Calculated results with some random noise added

Crystal	Space group	Case	Functional	Remark	Result
gallium(III) nitride	-	interstitial Be next to substitutional Mg on the Ga site	approximate HSE06	-	binding energy (positive if they attract) (Mg_Ga(-1) + Be_i(+2) → Mg_Ga–Be_i(+1)) 1.78 eV
2H-tungsten diselenide	-	tungsten divacancy	approximate HSE06	-	binding energy (positive if they attract) (v_W(0) + v_W(0) → v_W–v_W(0)) 2.8 eV
wurtzite AlN	P63mc	Y on Al's site next to Zn on Al's site	approximate HSE06	-	transition level below conduction band (+1/0) 5.19 eV
bixbyite yttria	-	yttrium–oxygen divacancy	approximate HSE06	-	transition level above valence band (-1/-2) 4.66 eV
alpha-quartz germania	-	substitutional Si on the Ge site next to substitutional Si on the Ge site	approximate HSE06	-	binding energy (positive if they attract) (Si_Ge(0) + Si_Ge(0) → Si_Ge–Si_Ge(0)) 0.16 eV
indium(III) phosphide	-	substitutional Si on the In site next to a P antisite on the In site	approximate HSE06	-	binding energy (positive if they attract) (P_In(0) + Si_In(+1) → P_In–Si_In(+1)) 0.6 eV
monoclinic ZrO2	P21/c	Sr on Zr's site next to a vacancy of O	approximate HSE06	-	binding energy (positive if they attract) (Sr_Zr(-2) + v_O(+2) → Sr_Zr–v_O(0)) 1.3 eV
zinc blende boron arsenide	-	substitutional Be on the B site next to substitutional Be on the B site	approximate HSE06	-	transition level above valence band (-1/-2) 0.48 eV
InGaZnO4	P2/m	Ga on Zn's site next to interstitial O, an ordered alloy	approximate HSE06	-	binding energy (positive if they attract) (Ga_Zn(+1) + O_i(-2) → Ga_Zn–O_i(-1)) 1.33 eV
α-aluminum oxide	-	substitutional F on the O site next to substitutional F on the O site	approximate HSE06	-	transition level above valence band (+2/0) 6.27 eV
HfO2	Pca21	Si on Hf's site next to Y on Hf's site	approximate HSE06	-	binding energy (positive if they attract) (Fermi level at the conduction band's bottom) -0.05 eV
HfZrO4	Pc	N on O's site next to Sr on Hf's site, an ordered alloy	approximate HSE06	-	binding energy (positive if they attract) (N_O(+3) + Sr_Hf(-2) → N_O–Sr_Hf(+1)) 1.44 eV
beta-silicon nitride	-	substitutional Mg on the Si site next to substitutional Mg on the Si site	approximate HSE06	the host may rearrange around Mg_Si–Mg_Si(+1); a lower state of Mg_Si–Mg_Si(+1) may be missing; the host may rearrange around Mg_Si–Mg_Si(0)	transition level above valence band (+1/0) 0.55 eV
monoclinic gallium(III) oxide	-	missing O atom next to substitutional Li on the Ga site	approximate HSE06	-	binding energy (positive if they attract) (Li_Ga(-1) + v_O(+2) → Li_Ga–v_O(+1)) 1.85 eV
gallium(III) arsenide	-	substitutional Si on the Ga site next to substitutional O on the As site	approximate HSE06	O_As–Si_Ga(-2) has rearranged away from the named sites	transition level above valence band (0/-2) 1.12 eV
4H-silicon carbide	-	interstitial C next to substitutional Ti on the Si site	approximate HSE06	-	binding energy (positive if they attract) (Fermi level at the valence band's top) 0.58 eV